# Properties predicted by machine learning for possibly hypothetical materials

We ran ML-r2SCAN meta-GGA on Hf2Al6Hg4TePdO18 in P-421m and found that its static k value is 17.2.
We ran ML-r2SCAN with HSE06 band edges on a Mo3Ge/CdS(0001) Schottky contact (remark: this method failed a lab check) and found that its Schottky barrier Φ_n is -0.03 eV.
We ran ML-r2SCAN+rVV10 with HSE06 band edges on Fm-3m BaO(100) on R3m GeTe(11-20) and found that its valence band step from GeTe to BaO is -1.26 eV.
When the (111) surface of Y6P5Te in C2/m is calculated with ML-r2SCAN meta-GGA, the surface energy is 0.95 J m⁻².
When As3Sc2O8 in No. 10 is calculated with ML-r2SCAN0, the predicted band gap is 4.81 eV.
When a Lu3Al electrode on a-ZrO2 is calculated with ML-r2SCAN meta-GGA (remark: a learned potential made the glass), the unrelaxed W_ad is 4.62 J m⁻².
When Mg3In2S6 in R3 is calculated with ML-r2SCAN and r2SCAN+rVV10, the static k value is 7.6.
We ran ML-RPBE on the (10-14) surface of Sc3TiTa4C8 in R-3m and found that its OH adsorption energy (RPBE) is -0.06 eV.
When manganese in aluminum at 650 K is calculated with ML-r2SCAN meta-GGA, the ΔG_seg at grain boundaries is -0.09 eV.
We ran an ML model of a dielectric-dependent hybrid + SOC on PbTi0.75Hf0.25O3/KTaO3 on a (001) LaAlO3 substrate (remark: this method failed a lab check) and found that its conduction band step from PbHf0.25Ti0.75O3 to KTaO3 is 0.11 eV.
When Ru2TiO6(001) in No. 12 is calculated with ML-DFT (PBEsol), the work function φ is 5.65 eV.
We ran ML-r2SCAN+rVV10 on Y5PTe4 in No. 71 and found that its shear elastic modulus is 36.2 GPa.
When Al4ZnSr3 in No. 186 is calculated with ML-r2SCAN meta-GGA, the compression modulus is 40.3 GPa.
We ran ML-r2SCAN with HSE06's shift on amorphous Ti71Al29 oxide (remark: a learned potential made the glass; this method failed a lab check) and found that its predicted optical band gap (Tauc) is 4.08 eV.
We ran ML-r2SCAN with HSE06 band edges on ErH2 on diamond(001) (remark: this method failed a lab check; 4f levels left out) and found that its Schottky barrier Φ_n is 4.41 eV.
When the (109) surface of Ba4Hf3S10 in I4/mmm is calculated with ML-r2SCAN meta-GGA, the VBM depth below vacuum is 5.01 eV.
We ran ML-r2SCAN meta-GGA on AuIr2Lu3Ba3Se9 in No. 88 and found that its ΔE_f is -1.60 eV atom⁻¹.
When In2Ti5Sb in No. 139 is calculated with ML-r2SCAN+rVV10, the ΔE_f is -0.37 eV atom⁻¹.
When a tetragonal In(101) contact to cubic BP(100) is calculated with ML-r2SCAN+rVV10 with HSE06 band edges (remark: this method failed a lab check), the Schottky barrier Φ_n is 1.26 eV.
We ran ML-r2SCAN+rVV10 on ScTlS2 in P63/mmc and found that its electron effective mass is 0.90 m₀.
When BiOBr monolayer on a Ta2Se electrode is calculated with ML-r2SCAN+rVV10, the work per unit area to rigidly separate the interface is 0.27 J m⁻².
When NaVO2 in C2/m is calculated with ML-r2SCAN+U, the predicted band gap is 1.11 eV.
When Sn3Cu3Cr12Se8S16 in No. 216 is calculated with ML-r2SCAN meta-GGA (remark: without LO-TO splitting), the highest phonon wavenumber at q = 0 (without LO–TO splitting) is 363 cm^-1.
When W7Se2Po28 in P1 is calculated with ML-HSE06+D3, the predicted band gap is 0.54 eV.